Predictions of a model fitted to DFT for possibly hypothetical materials

Formula  Functional  Remark  Mass density [g/cm^3]
amorphous Co68Ba17Ta15 oxide  ML-r²SCAN+rVV10  a learned potential made the glass  6.08